Rough figures, taken from calculations and perturbed at random.

Our approximate DFT (r2SCAN) estimate of the Eb (positive if bound) for Al_{Ti}^{0} + Vac_{O}^{2+} ⇌ (Al_{Ti}–Vac_{O})^{2+} for the vacancy-Al pair (Vac_{O}–Al_{Ti}) in anatase titania is 0.51 eV.
Within the approximate hybrid DFT (HSE06) approximation, the ε(0/1+) − Ev for Be on Ga's site next to Si on Ga's site in β-Ga2O3 (C2/m) takes the value about 0.78 eV.
If you need the Eb (positive if bound) for neutral pair from neutral constituents for the Hf-Cl pair (Hf_{Zr}–Cl_{O}) in monoclinic zirconium oxide, approximate hybrid DFT (HSE06) gives -0.02 eV.
We consider a substitutional Sn impurity (Ge or Si site) at the Si0.75Ge0.25-on-Si(001) interface (impurity sheet density 0.42×10¹⁴ cm⁻²) (remark: the alloy is an ordered stand-in), for which the approximate DFT (r2SCAN) bulk-to-interface segregation energy ΔE_seg (Si0.75Ge0.25 bulk reference) is -0.03 eV.
With exchange and correlation described by approximate DFT (r2SCAN), the Eb (positive if bound) for Al_{In}^{0} + C_{O}^{6+} ⇌ (Al_{In}–C_{O})^{6+} for the C-Al pair (C_{O}–Al_{In}) in bixbyite indium sesquioxide (remark: Al_In–C_O(+6) may not be converged; C_O(+6) may not be converged) is about 1.62 eV.
Here the Eb (positive if bound) for Fermi level at the host's own trapped hole's level for the Ge-Al pair (Ge_{In}–Al_{In}) in bixbyite indium sesquioxide is given by approximate hybrid DFT (HSE06) as about -0.1 eV.
With exchange and correlation described by approximate hybrid DFT (HSE06), the band offset shift (Al0.25Ga0.75N − GaN) for interfacial N-site As in the Al0.25Ga0.75N/GaN(0001) heterostructure (impurity sheet density 2.85×10¹⁴ cm⁻²) is about -0.2 eV.
Within approximate DFT (r2SCAN), the free energy of grain boundary segregation for Hg in hcp Co at 500 K comes to about -0.5 eV.
The approximate r²SCAN+rVV10 with HSE06 band edges functional places the CBM of SrSnO3 relative to P for Pnma SrSnO3(001) on Cmce P(010) at about 0.7 eV.
The table lists the approximate PBE0 Eb (positive if bound) for Ag_{Zn}^{0} + Cl_{O}^{1+} ⇌ (Ag_{Zn}–Cl_{O})^{1+} for the Cl-Ag pair (Cl_{O}–Ag_{Zn}) in B4 zinc(II) oxide as 0.48 eV.
We report the approximate hybrid DFT (HSE06) Ec − ε(1−/0) for the Hf-Al pair (Hf_{Ge}–Al_{Ge}) in hexagonal germanium oxide as about 3.89 eV.
Note that the approximate r²SCAN with hybrid band edges CBM of Ca0.8Hf0.2O1.2 relative to SiGe3 for amorphous Ca0.8Hf0.2O1.2 on SiGe3 (remark: a learned potential made the glass; this method failed its lab check) is 2.02 eV.
Note that the approximate DFT (r2SCAN) upper limit of the migration energy for three-dimensional diffusion for K migration by the interstitial mechanism in HfO2 (Pca21, polar orthorhombic, charge +1) is about 2.51 eV.
Based on approximate DFT (r2SCAN), the lowest energy found relative to the nearest-neighbour configuration for defects 4.54 Å apart in charge state -1 for the Nb-Ca pair (Nb_{Hf}–Ca_{Hf}) in monoclinic hafnium dioxide (P21/c) is estimated at about 0.37 eV.
If you need the Eb (positive if bound) for neutral pair from neutral constituents for Al on In's site next to Ga on In's site in bixbyite In2O3 (Ia-3), approximate hybrid DFT (HSE06) gives about -0.05 eV.
